# Neural-network predictions (not simulated directly)

Calculations on a-Nb–Ag–Se (17 at.% Nb, 12 at.% Ag and 71 at.% Se) with ML-r2SCAN+rVV10 (remark: a learned potential made the glass) yield a density of 5.23 g/cm³.
Calculations on a-SiBaBON (25 at.% Si, 11.3 at.% Ba, 4 at.% B, 44.8 at.% O and 14.9 at.% N) with ML-r2SCAN+rVV10 (remark: a learned potential made the glass) yield a density of 3.54 g/cm³.
With ML-r2SCAN+rVV10, we obtain for amorphous lanthanum titanium zirconium hafnium oxide (Ti/(La+Ti+Zr+Hf) = 0.24, Zr/(La+Ti+Zr+Hf) = 0.16, Hf/(La+Ti+Zr+Hf) = 0.13) (remark: a learned potential made the glass) a density of 6.07 g/cm³.
With ML-r2SCAN+rVV10, we obtain for a-BiZrAlON (21.8 at.% Bi, 13.4 at.% Zr, 6.7 at.% Al, 35.5 at.% O and 22.7 at.% N) (remark: a learned potential made the glass) a density of 6.85 g/cm³.
With ML-r2SCAN+rVV10, we obtain for a-ZrBLaON (20.9 at.% Zr, 9.9 at.% B, 5.9 at.% La, 58.9 at.% O and 4.4 at.% N) (remark: a learned potential made the glass) a density of 5.02 g/cm³.
Calculations on amorphous aluminum silicon oxide (Si/(Al+Si) = 0.29) with ML-r2SCAN+rVV10 (remark: a learned potential made the glass) yield a density of 2.89 g/cm³.
Calculations on a-Ni–Hf–Si–B (60 at.% Ni, 20 at.% Hf, 4 at.% Si and 16 at.% B) with ML-DFT-r2SCAN (remark: a learned potential made the glass) yield a density of 10.38 g/cm³.
With ML-r2SCAN+rVV10, we obtain for amorphous silicon magnesium boron oxide (Mg/(Si+Mg+B) = 0.24, B/(Si+Mg+B) = 0.11) (remark: a learned potential made the glass) a density of 2.41 g/cm³.
Calculations on amorphous zirconium aluminum oxide (Al/(Zr+Al) = 0.08) with ML-r2SCAN+rVV10 (remark: a learned potential made the glass) yield a density of 5.38 g/cm³.
Calculations on amorphous Ta52Y20Ni17La11 oxide with ML-r2SCAN+rVV10 (remark: a learned potential made the glass) yield a density of 7.16 g/cm³.
Calculations on a-LaAlTeON (30.6 at.% La, 9.2 at.% Al, 3.9 at.% Te, 33.8 at.% O and 22.5 at.% N) with ML-r2SCAN+rVV10 (remark: a learned potential made the glass) yield a density of 5.75 g/cm³.
With ML-r2SCAN+rVV10, we obtain for amorphous indium tin magnesium oxide (Sn/(In+Sn+Mg) = 0.32, Mg/(In+Sn+Mg) = 0.12) (remark: a learned potential made the glass) a density of 6.48 g/cm³.
With ML-DFT-r2SCAN, we obtain for amorphous Co86P10C4 (remark: a learned potential made the glass) a density of 8.41 g/cm³.
Calculations on amorphous Ti71Si16La13 oxide with ML-r2SCAN+rVV10 (remark: a learned potential made the glass) yield a density of 4.06 g/cm³.
Calculations on a-Hf–Ge–As–Sb (47 at.% Hf, 23 at.% Ge, 4 at.% As and 26 at.% Sb) with ML-r2SCAN+rVV10 (remark: a learned potential made the glass) yield a density of 10.26 g/cm³.
With ML-r2SCAN+rVV10, we obtain for a-AlSiON (20.8 at.% Al, 18.4 at.% Si, 46.2 at.% O and 14.6 at.% N) (remark: a learned potential made the glass) a density of 2.87 g/cm³.
Calculations on a-MgZrCaON (19 at.% Mg, 15.1 at.% Zr, 14.6 at.% Ca, 26.7 at.% O and 24.7 at.% N) with ML-r2SCAN+rVV10 (remark: a learned potential made the glass) yield a density of 3.76 g/cm³.
With ML-r2SCAN+rVV10, we obtain for amorphous calcium lanthanum oxide (La/(Ca+La) = 0.29) (remark: a learned potential made the glass) a density of 4.03 g/cm³.
With ML-r2SCAN+rVV10, we obtain for a-Ge–Sb–Te–Se (45 at.% Ge, 23 at.% Sb, 13 at.% Te and 19 at.% Se) (remark: a learned potential made the glass) a density of 5.40 g/cm³.
With ML-r2SCAN+rVV10, we obtain for amorphous B63Mo23Si14 oxynitride with 26% N (remark: a learned potential made the glass) a density of 3.04 g/cm³.
With ML-r2SCAN+rVV10, we obtain for a-As–Te–Se (8 at.% As, 14 at.% Te and 78 at.% Se) (remark: a learned potential made the glass) a density of 4.52 g/cm³.
With ML-r2SCAN+rVV10, we obtain for amorphous silicon zinc aluminum oxide (Zn/(Si+Zn+Al) = 0.27, Al/(Si+Zn+Al) = 0.25) (remark: a learned potential made the glass) a density of 3.09 g/cm³.
With ML-r2SCAN+rVV10, we obtain for amorphous hafnium silicon strontium oxide (Si/(Hf+Si+Sr) = 0.12, Sr/(Hf+Si+Sr) = 0.11) (remark: a learned potential made the glass) a density of 8.01 g/cm³.
Calculations on a-Fe–Co–Ta–Nb (56 at.% Fe, 19 at.% Co, 18 at.% Ta and 7 at.% Nb) with ML-DFT-r2SCAN (remark: a learned potential made the glass) yield a density of 10.29 g/cm³.
With ML-r2SCAN+rVV10, we obtain for amorphous tantalum niobium silicon oxide (Nb/(Ta+Nb+Si) = 0.34, Si/(Ta+Nb+Si) = 0.12) (remark: a learned potential made the glass) a density of 5.67 g/cm³.
With ML-r2SCAN+rVV10, we obtain for amorphous Hf67Ni20Zr8Al5 oxide (remark: a learned potential made the glass) a density of 8.52 g/cm³.
Calculations on a-Ge–Sb–Te (18 at.% Ge, 18 at.% Sb and 64 at.% Te) with ML-r2SCAN+rVV10 (remark: a learned potential made the glass) yield a density of 5.68 g/cm³.
With ML-r2SCAN+rVV10, we obtain for amorphous hafnium silicon zirconium oxide (Hf₀.₇₁Si₀.₁₅Zr₀.₁₄O₂) (remark: a learned potential made the glass) a density of 7.86 g/cm³.
Calculations on a-LaSiON (20.9 at.% La, 20.9 at.% Si, 28.5 at.% O and 29.7 at.% N) with ML-r2SCAN+rVV10 (remark: a learned potential made the glass) yield a density of 4.99 g/cm³.
Calculations on amorphous Si80In20 oxynitride with 11% N with ML-r2SCAN+rVV10 (remark: a learned potential made the glass) yield a density of 3.18 g/cm³.
With ML-r2SCAN+rVV10, we obtain for a-LuTiON (22.7 at.% Lu, 15.1 at.% Ti, 57.8 at.% O and 4.4 at.% N) (remark: a learned potential made the glass) a density of 7.34 g/cm³.
Calculations on a-SiZnON (25.3 at.% Si, 13.1 at.% Zn, 57.3 at.% O and 4.3 at.% N) with ML-r2SCAN+rVV10 (remark: a learned potential made the glass) yield a density of 3.09 g/cm³.